C4H6ClN3O4 [P2_1/c]
functional: ML-r²SCAN+rVV10
bulk modulus: 17.5 GPa

Ca13Mg2 [P-1]
functional: ML-r²SCAN
bulk modulus: 18.7 GPa

Y6Ge4SiTe [P2_1/m]
functional: ML-r²SCAN
bulk modulus: 77 GPa

Ni2Ta2O7 [C2/c]
functional: ML-r²SCAN
bulk modulus: 106 GPa

K12GdTi6Sn16Ru3 [P1]
functional: ML-r²SCAN
bulk modulus: 23.5 GPa

Ca4Mg6Cu4Ag3Rh [P4/mbm]
functional: ML-r²SCAN
bulk modulus: 54 GPa

InTi7Si8O28 [C2]
functional: ML-r²SCAN+U
bulk modulus: 152 GPa

La9Si11Pd5Pt4 [P-4m2]
functional: ML-r²SCAN
bulk modulus: 105 GPa

Sc2ZnAu intermetallic [P2_1/c]
functional: ML-r²SCAN
bulk modulus: 92 GPa

MoPt6Au [P4/mmm]
functional: ML-r²SCAN
bulk modulus: 255 GPa

CaMgAgBi2As [P2_1/m]
functional: ML-r²SCAN+rVV10
bulk modulus: 47.0 GPa

Ba3Si2 [P43212]
functional: ML-r²SCAN
bulk modulus: 28.8 GPa

MgPtMoO6 (magnesium platinum molybdenum oxide) [Cccm]
functional: ML-r²SCAN+rVV10
bulk modulus: 180 GPa

PrNd2Ti2CrGe3 [R3m]
functional: ML-r²SCAN
bulk modulus: 77 GPa

Ca2AlIn6Pd2 intermetallic [Fm-3m]
functional: ML-r²SCAN
bulk modulus: 62 GPa

K6NiO4 (potassium nickel oxide) [Cc]
functional: ML-r²SCAN+U
bulk modulus: 29.7 GPa